- monoclinic Cd2SiS2Se2 (C2, No. 5): ML-r2SCAN ε∞ (r2SCAN) 5.68
- CaGaO(BO3) (Pnma): ML-HSE06 ε_inf 2.98
- LiReO4 (P-1): ML-HSE06 ε_inf 2.65
- trigonal Ta3SI3Br4 (P3m1, No. 156): ML-r2SCAN ε∞ (r2SCAN) 6.67
- MgIn2GeO6 (P-1): ML-HSE06 ε_inf 3.56
- LaSc2TeAsO5 (P21/c): ML-HSE06 ε_inf 5.40
- CsCuAgP (P1): ML-r2SCAN ε_inf 7.24
- tetragonal Co2BiF6 (cobalt bismuth fluoride) (P42/mnm, No. 136): ML-r²SCAN+U and HSE06 ε_inf 2.68
- Cs2MgZn2Te4 (Ibam): ML-r²SCAN and r²SCAN+rVV10 ε_inf 5.26
- orthorhombic MgYCrS4 (magnesium yttrium chromium sulfide) (Imma, No. 74): ML-r²SCAN and PBEsol+U ε_inf 6.65
- hexagonal boron trifluoride (BF3) (P6322, No. 182): ML-r2SCAN ε_inf 1.86
- orthorhombic CoSi7GeN (Pnma, No. 62): ML-HSE06 ε_inf 13.9